Values estimated by a neural network (not calculations).

Formula, Theory, Remark, Electron Schottky barrier [eV]
P6/mmm NbB2(10-11)/Fm-3m LiI(100) interface, ML-r2SCAN+rVV10 with HSE06 band edges, this method failed a lab check, 2.61